Estimates, from a fitted model

Table. ML-estimated band gap [eV].
Na$_3$VSnS$_6$ 1.52
Rb$_6$BaMnAl$_2$Se$_8$ 2.60
CaNb$_2$V$_2$O$_{11}$ 2.23
AlAs0.55P0.45 2.15
Be$_{0.17}$Mg$_{1.83}$Al$_2$Se$_3$Te$_2$ [P$\bar{3}$m1] 3.01
SnSe$_{0.06}$S$_{0.94}$ 1.10
Sn$_3$Sb$_2$Te$_6$ 0.35
Mg$_{0.98}$Ca$_{0.02}$Se 4.59
Pr$_4$Cr$_{0.1}$S$_3$O$_{3.9}$ 2.35
Sr6Si3PbS13 2.79
Mg$_{0.75}$Cu$_{0.25}$Rh$_2$O$_4$ 1.56
Gd$_{0.833}$La$_{0.147}$Eu$_{0.01}$Tb$_{0.01}$AlO$_3$ 6.71
B$_{0.5}$In$_{0.5}$As 1.01
K$_2$PdBr$_{3.11}$Cl$_{0.89}$ 1.69
Ca$_3$Ga$_2$P$_4$ 1.64
MgI$_{1.84}$Cl$_{0.16}$ [P$\bar{3}$m1] 5.04
Sm0.9Sn0.1Br3 3.40
Zn$_{0.97}$Cd$_{0.03}$As 0.91
Mg$_2$GeTe$_4$ 0.89
Li$_{0.95}$Rb$_{0.05}$F 12.42
PrSr5IO11 3.37
Ba0.8Sr1.2ZnN2 1.55
YTeLaO2 2.58
Lu$_2$MnSe$_4$ 2.14
La$_2$AgI$_7$ 3.20
ZnCrVO$_4$ 1.88
Rb$_4$Tl$_3$VTe$_6$Se$_8$ 1.16
SnS$_{0.6}$Se$_{0.4}$ 0.99
Rb$_2$Ag$_4$Se$_3$ 1.04
AgTlHgSnSe$_4$ 1.17
Hg$_3$SbSe$_4$Br [P6$_3$mc] 2.03
NaSb(SeO$_4$)$_2$ 3.94